Estimates for ideal, clean interfaces

Crystal  Theory  Remark  Result
film of LaGa2(10-11) (P6/mmm) on Pd3Te2(010) (Cmcm)  estimated r²SCAN+rVV10  -  interface separation energy 2.17 J/m²
film of LaSb5O12(10-14) (R-3m) on MgTe2(110) (Pa-3)  estimated r²SCAN+rVV10  -  interface separation energy 1.36 J/m²
film of Ni(111) (Fm-3m) on Gd2BiO2(101) (I4/mmm)  estimated r²SCAN+rVV10  -  interface separation energy 1.89 J/m²
film of Tl(0001) (P6_3/mmc) on Ta5B6(111) (Cmmm)  estimated r²SCAN+rVV10  -  interface separation energy 1.91 J/m²
film of Th(111) (Fm-3m) on ZrPtGe(001) (Pnma)  estimated r²SCAN+rVV10  -  interface separation energy 3.22 J/m²
film of Rh(110) (Fm-3m) on Ti5Si4(101) (P4_12_12)  estimated r²SCAN+rVV10  -  interface separation energy 5.55 J/m²
P41212 SiO2(001) on I41/a ZrGeO4(001)  estimated r²SCAN+rVV10  -  interface separation energy 2.73 J/m²
film of TiSb2(110) (I4/mcm) on AlP(110) (F-43m)  estimated r²SCAN+rVV10  this method failed a lab check: work of separation  interface separation energy 1.06 J/m²
film of ZrH2(112) (I4/mmm) on RbBr(100) (Fm-3m)  estimated r²SCAN+rVV10  this method failed a lab check: work of separation  interface separation energy 0.72 J/m²
film of Mo2C(111) (Pbcn) on ZnAl2S4(100) (Fd-3m)  estimated r²SCAN+rVV10  this method failed a lab check: work of separation  interface separation energy 2.18 J/m²
film of SrIn2P2(10-10) (P6_3/mmc) on AlInAs2(100) (P-4m2) [zincblende (110)]  estimated r²SCAN+rVV10  -  interface separation energy 0.89 J/m²
P63/mmc Mg(10-10) on Pnma BaCu2Se2(101)  estimated r²SCAN+rVV10  this method failed a lab check: work of separation  interface separation energy 1.22 J/m²
film of Ir3Si(001) (I4/mcm) on Cu3Au(100) (Pm-3m)  estimated r²SCAN+rVV10  -  interface separation energy 4.95 J/m²
film of B13C2(01-12) (R-3m) on SrRuO3(100) (Pnma)  estimated r²SCAN+rVV10  -  interface separation energy 2.96 J/m²
SiO2(001) (α-cristobalite structure)/Pt3Sn(111) interface  estimated r²SCAN+rVV10  this method failed a lab check: a work of adhesion's change between two substrates  work of interfacial separation per unit area 1.58 J/m²
film of PtIn2(110) (Fm-3m) on BaPdS2(110) (Cmcm)  estimated r²SCAN+rVV10  this method failed a lab check: work of separation  interface separation energy 0.71 J/m²
film of K(100) (Im-3m) on Sm2O2S(01-11) (P-3m1)  estimated r²SCAN+rVV10  this method failed a lab check: work of separation  interface separation energy 0.44 J/m²
film of TbAs(100) (Fm-3m) on InAs(100) (F-43m)  estimated r²SCAN+rVV10  this method failed a lab check: work of separation  interface separation energy 1.08 J/m²
BaO(001) (rock salt structure)/Rh(001) interface  estimated r²SCAN+rVV10  this method failed a lab check: a work of adhesion's change between two substrates  work of interfacial separation per unit area 1.32 J/m²
Pd2Si(11−21) (Fe2P structure)/Ca(111) interface  estimated r²SCAN+rVV10  this method has passed no lab check, and failed one on pairs that react  work of interfacial separation per unit area 2.39 J/m²
film of LaRh2(111) (Fd-3m) on Al4CO4(110) (Cmc2_1)  estimated r²SCAN+rVV10  this method failed a lab check: work of separation  interface separation energy 1.88 J/m²
film of Zr2InN(0001) (P6_3/mmc) on Ru(10-10) (P6_3/mmc)  estimated r²SCAN+rVV10  -  interface separation energy 5.34 J/m²
film of NiAs(10-10) (P6_3/mmc) on BaGeF6(11-20) (R-3m)  estimated r²SCAN+rVV10  this method failed a lab check: work of separation  interface separation energy 0.2 J/m²
film of ScPt3(100) (Pm-3m) on Ba2PbO4(110) (I4/mmm)  estimated r²SCAN+rVV10  this method failed a lab check: work of separation  interface separation energy 2.52 J/m²